Estimates, from a fitted model

ML-estimated modulus of compression [GPa]
Sm1.98Bi0.02Ir2O7, 199
MgTi<sub>2</sub>B, 99
NiGd<sub>3</sub>Ce<sub>2</sub>, 35.9
MgN2, 86
In<sub>5</sub>GaCe, 60
SeN, 12.8
Co<sub>0.99</sub>Zn<sub>0.01</sub>F<sub>3</sub>, 25.5
Mo<sub>0.2</sub>W<sub>0.8</sub>N<sub>0.86</sub>, 382